Estimated by a model fitted to DFT

When hexagonal indium nitride (0001)A/hexagonal CaAgAs (0001) is calculated with ML-estimated r²SCAN+rVV10, the work of separation is 1.75 J/m2.

We ran ML-estimated r²SCAN+rVV10 on orthorhombic LiC (101)/cubic lithium bromide (100) and found that its work of separation is 0.38 J/m2.